## Si–Li–O glass (30.4 at.% Si, 5.8 at.% Li and 63.8 at.% O)
ML-r2SCAN meta-GGA results
remark: a learned potential made the glass
ε(0): 4.5

## tetragonal Au3ZnSb2 [I4/mmm]
ML-r2SCAN meta-GGA results
plasma energy ħω_p: 7.9 eV

## InxGa1−xAs (x = 0.9375)–InAs1−xPx (x = 0.5) heterointerface grown on GaAs(001)
ML-HSE06 + spin-orbit coupling results
remark: this method failed a lab check
ΔEv (first layer relative to the second layer): 0.3 eV

## BaYAgS3 [P21/m]
ML-r2SCAN+rVV10, without spin-orbit coupling, averaged at 300 K, over all directions results
average hole effective mass: 1.0 m0

## amorphous Si70Al16Zr14 oxynitride with 76% N
ML-r2SCAN+rVV10 results
remark: a learned potential made the glass
Young modulus: 197 GPa

## Si–Ca–Sr–O–N glass (27.8 at.% Si, 7 at.% Ca, 6.1 at.% Sr, 39.6 at.% O and 19.5 at.% N)
ML-r2SCAN+rVV10 results
remark: a learned potential made the glass
density (d): 3.1 g/cm³

## Ca2MnCoSi4O12 [P21]
ML-HSE06 hybrid DFT results
estimated band gap: 4.2 eV

## FePdPt12W2 [Cmmm]
ML-r2SCAN meta-GGA results
estimated band gap: 0.0 eV

## cubic rhodium metal [Fm-3m], dilute Ca dopant
ML-r2SCAN meta-GGA results
E_sol relative to the pure solute element: 0.5 eV

## trigonal Bi2Mg6B3GeTe6 [P31m]
ML-HSE06 hybrid DFT results
estimated band gap: 0.0 eV

## Re5Al8 [P-1]
ML-r2SCAN meta-GGA results
estimated band gap: 0.0 eV

## CoTl/a-ZrO2 gate stack
ML-r2SCAN meta-GGA results
remark: a learned potential made the glass; this method failed a lab check
effective work function: 4.0 eV

## H29C16S3N2 [Cc]
ML-r2SCAN+rVV10 results
effective hole mass: 16 m0

## trigonal La3ZnGa2 [P-3m1]
ML-r2SCAN, quasi-harmonic to first order results
r2SCAN-calculated average linear thermal expansivity at T = 300 K: 15 10⁻⁶/K

## orthorhombic HgCuIrO4 [Imma], (101) face
ML-r2SCAN meta-GGA results
adsorption energy E_ads of Cl at the r2SCAN level: -1.0 eV

## LiSr6In23 [Fm-3m], (110) surface
ML-r2SCAN meta-GGA results
E_surf: 0.5 J/m²

## tetragonal strontium chlorofluoride [P4/nmm], oxygen substitutional on fluorine (O_F)
ML-HSE06 hybrid DFT results
remark: further charges may be stable
acceptor ionization energy (0/-): 2.6 eV

## NdMg5Ni [Cmcm], (001) surface
an ML model of the study of adsorption in HSE06 (starting from r2SCAN's structures) results
chlorine adsorption energy calculated with the HSE06 hybrid functional: -2.3 eV

## hexagonal ScNiAs [P-6m2]
ML-HSE06 hybrid DFT results
estimated band gap: 0.0 eV

## InAs1−xPx (x = 0.875)–CdxMg1−xSe (x = 0.375) heterointerface grown on GaSb(001)
ML-HSE06 + spin-orbit coupling results
remark: this method failed a lab check
ΔEv (first layer relative to the second layer): 1.0 eV

## NiBi2 on GaAs(001)
ML-r2SCAN meta-GGA results
interface energy per unit area: 0.6 J/m²

## Na2Mg2O3 [P21/c]
ML-r2SCAN meta-GGA results
high-frequency dielectric constant: 2.8

## LaLiOSe [P4/nmm], neutral La vacancy, La-rich
ML-r2SCAN meta-GGA results
defect formation energy: 11.4 eV

## Pm-3m NiAl(110) on Fd-3m Ge(100)
ML-r2SCAN+rVV10 with HSE06 band edges results
remark: this method failed a lab check
n-type Schottky barrier: 0.6 eV

## orthorhombic GdYAl2O6 [Pmn21]
ML-r2SCAN meta-GGA results
heat of formation: -3.6 eV/atom

## rhombohedral RbYS2 (0001)/tetragonal Ga2AsP (100) [zincblende (110)] stack
ML-r2SCAN+rVV10 results
remark: this method failed a lab check
interfacial work of separation: 0.2 J/m²

## orthorhombic CsRbHfF6 [Pca21]
ML-r2SCAN meta-GGA results
conduction-band effective mass: 0.6 m0

## trigonal dysprosia [P31c]
ML-optB86b-vdW results
remark: 4f levels left out
estimated band gap: 3.9 eV

## triclinic RbGa2Ni3F17 [P1]
ML-r2SCAN+U and HSE06 results
high-frequency dielectric constant: 2.7

## RbYSe2 [P63/mmc], (10-11) surface, from the bulk band edges
ML-HSE06 hybrid DFT results
IP: 4.6 eV

## SnBi2Te4 homobilayer
ML-r2SCAN+rVV10 results
remark: this method failed a lab check
work of adhesion: 0.31 J/m²

## SrY2O4 [Cmcm], Sr migration by the vacancy mechanism, charge: 2, path: the easiest
ML-r2SCAN on a learned potential's paths results
migration energy barrier: 1.2 eV